Machine-learning estimates, not calculations

surrogate DFT (r2SCAN) predicts that interstitial palladium diffusion in Ge (q = +2) has a migration barrier of 0.4 eV.
ML-DFT (r2SCAN) gives interstitial ruthenium diffusion in Y3Al5O12 in Ia-3d, cubic (garnet, q = +2) a migration barrier of 1.44 eV.
surrogate hybrid DFT (HSE06) predicts that Re migration by the interstitial mechanism in Al2O3 in R-3c (corundum, charge 0) has a migration barrier of 2.21 eV.
ML-DFT (r2SCAN) gives Br migration by the interstitial mechanism in HfO2 in Pca21 (polar orthorhombic, charge +3) a migration barrier of 1.6 eV.
estimated hybrid DFT (HSE06) predicts that interstitial palladium diffusion in CdTe (q = +1) has a migration barrier of 0.34 eV.
estimated hybrid DFT (HSE06) gives interstitial hydrogen diffusion in In2O3 in Ia-3, cubic (bixbyite, q = +1) a migration barrier of 0.98 eV.
estimated hybrid DFT (HSE06) gives interstitial cobalt diffusion in SiC in P6_3mc, hexagonal (4H, q = +2) a migration barrier of 2.44 eV.
estimated DFT (r2SCAN) predicts that interstitial tungsten diffusion in MoS2 in P6_3/mmc, hexagonal (bulk 2H, q = 0) has a migration barrier of 1.5 eV.